Estimates, from a fitted model

compound | ML-estimated E_g [eV]
tetragonal Ti0.9Ta0.1O2 (I41/amd) 3.3
YbCeS2.88Se0.12 1.5
Mg0.95Pb0.05S 4.3
KDyO2 5.7
Se0.9Te0.1Zn 2.4
Ho2FeBiO6 2.0
Sb0.26Bi0.74SeI 1.4
CdTe0.94Se0.06Sb0.01 1.4
orthorhombic Li2TeO6H4 (Pbca) 4.6
Tl0.9In0.8Sn0.1Se2 1.7
K10Zn3.8Cd0.2Ge4S17 3.3
Rb3Ta2SiSe11 1.7
BeFe2SeO6 2.3
monoclinic TaCoTe1.25S0.75 (P21/c) 0.21
Sr2FeGeTeSe4 1.0
Al2BAs3O12 5.8
KEuGeTe4 1.0
molybdenum dinitride 1.5
Cu2.06Ge0.285Se4Si0.41Sn0.285Zn1.02 1.5
Pb0.9163Sn0.0797S0.966I0.038 0.74
Ba4GaAgSe6 2.3
TaNa7S6 2.9
Cu1.69Ni0.31O 2.4
AuGaO3 2.5